Compound	Symmetry	System	Theory	Remark	Result
SrZnPb(PO₄)₂(011̄) surface	P1̄, No. 2	from the bulk band edges	ML-r2SCAN+U	-	E_vac − E_VBM 7.18 eV
Ta₃VMn₂	Cmmm, No. 65	-	ML-r2SCAN	-	bulk elastic modulus 231 GPa
Lu₃CuO₅	Pm, No. 6	temp. 300 K	ML-r2SCAN	-	isotopically pure κph 6.9 W/mK
Fm-3m Ar(100) on P21/m ZrSe3(001)	-	-	ML-r2SCAN+rVV10 with HSE06 band edges	-	valence band discontinuity ΔEv (positive if higher in Ar) -5.29 eV
tetragonal ZrO₂ (001) on a rhombohedral KLaO₂ (101̄4) substrate	-	-	ML-r2SCAN+rVV10 with HSE06 band edges	-	valence band discontinuity ΔEv (positive if higher in ZrO₂) -1.78 eV
fcc Pd	-	dilute limit of Ge doping	ML-r2SCAN	-	dissolution energy from the elemental solute -1.45 eV
PaNb3O6	R-3	Nb on Pa's site	ML-r2SCAN with HSE06 band edges	further charges may be stable	(0/+) defect level above the top of the valence band 0.60 eV
junction between CdS₀.₆₈₇₅Se₀.₃₁₂₅ and ZnS₀.₂₅Se₀.₆₂₅Te₀.₁₂₅, strained to Ge (110)	-	-	ML-HSE06 + SOC	this method failed a lab check	valence band discontinuity ΔEv (positive if higher in CdS₀.₆₈₇₅Se₀.₃₁₂₅) -0.28 eV
La₃Gd₅UTeO₁₇	P1̄, No. 2	-	ML-HSE06	-	high-frequency dielectric constant 4.34
amorphous Nb₀.₇Ta₀.₃O₂.₅ on Ga₂AsP	-	-	ML-r2SCAN with hybrid band edges	a learned potential made the glass; this method failed a lab check	conduction-band offset ΔEc (Nb₀.₇Ta₀.₃O₂.₅ relative to Ga₂AsP) 0.20 eV
amorphous Si85Al8V7 oxynitride with 31% N	-	-	ML-r2SCAN	a learned potential made the glass	formation energy -2.24 eV/atom
a-HfO₂-Nb₂O₅-Al₂O₃-ZrO₂ (17.3 mol% Nb₂O₅, 8.6 mol% ZrO₂ and 6.2 mol% Al₂O₃, balance HfO₂)	-	-	ML-r2SCAN+rVV10	a learned potential made the glass	formation energy -3.41 eV/atom
Os₆B	P2/c, No. 13	-	ML-r2SCAN	-	predicted band gap 0.00 eV
Cmcm ZrSi2(001) on Pm-3m TiIr3(111)	-	-	ML-r2SCAN+rVV10	this method failed a lab check	interfacial work of separation 4.53 J m⁻²
RbNdP₄O₁₂	P2₁/c, No. 14	-	ML-r2SCAN	-	hole mass 22.9 m0
junction between PbTiO₃ and PbZr₀.₂₅Ge₀.₇₅O₃, strained to SrTiO₃ (001)	-	-	an ML model of a dielectric-dependent hybrid + SOC	this method failed a lab check	conduction band discontinuity ΔEc (positive if higher in PbZr₀.₂₅Ge₀.₇₅O₃) 0.45 eV